Compound, Symmetry, Case, Method, E_f [eV]
Ce1 Cu2 P1, I4₁/amd, "neutral phosphorus-site vacancy (VP), P-rich", ML-DFT (r2SCAN), 3.5
Ag5 As1 S5, C2/m, "neutral arsenic-site vacancy (VAs), As-rich", ML-r2SCAN+rVV10, 1.6
Ba1 Rb1 Si1 Te3, Pc, "neutral tellurium-site vacancy (VTe), Te-rich", ML-DFT (r2SCAN), 2.0
Mg1 N3 Sc1 Zr1, Imm2, "neutral nitrogen-site vacancy (VN), N-rich", ML-DFT (r2SCAN), 3.3
GaLiSn, F-43m, "neutral Ga vacancy, Ga-rich", ML-DFT (r2SCAN), 1.4
C3 N4 Ti8, C2/m, "neutral nitrogen-site vacancy (VN), N-rich", ML-DFT (r2SCAN), 3.3
Co3 Zr2, Fdd2, "neutral cobalt-site vacancy (VCo), Co-rich", ML-DFT (r2SCAN), 1.2
Ni2 Pd24 Th13, P4/mmm, "neutral palladium-site vacancy (VPd), Pd-rich", ML-DFT (r2SCAN), 1.3
tetraphosphorus pentasulfide, P2₁/m, "neutral sulfur-site vacancy (VS), S-rich", ML-r2SCAN+rVV10, 1.1
Mg8 Zn1, I4/mmm, "neutral zinc-site vacancy (VZn), Zn-rich", ML-DFT (r2SCAN), 0.6
As1 C1 S3, P2₁/c, "neutral carbon-site vacancy (VC), C-rich", ML-r2SCAN+rVV10, 0.3
Pd2 Pt3 Sr1, P6/mmm, "neutral palladium-site vacancy (VPd), Pd-rich", ML-DFT (r2SCAN), 1.0
Ag2 Be1 Se4 Sn1, I4̄2m, "neutral beryllium-site vacancy (VBe), Be-rich", ML-r2SCAN+rVV10, 2.2
O25 P6 Ti5, P1̄, "neutral oxygen-site vacancy (VO), O-rich", ML-DFT (r2SCAN), 4.2
NiAu2Cd5, Immm, "neutral Cd vacancy, Cd-rich", ML-DFT (r2SCAN), 0.6
Ba2 Ce1 O6 Re1, C2/m, "neutral barium-site vacancy (VBa), Ba-rich", ML-r2SCAN+U, 4.7